Machine-learning estimates, not calculations

At the estimated r²SCAN+rVV10 level, LiH(100) [Fm-3m] covered by SrO(100) [Fm-3m] shows a work per unit area to separate the interface into two free surfaces of 0.46 J/m^2. According to estimated r²SCAN+rVV10, OsP2(001) [Pnnm] covered by NiSb(0001) [P63/mmc] (remark: this method failed a lab check: work of separation) has a work per unit area to separate the interface into two free surfaces of 3.06 J/m^2.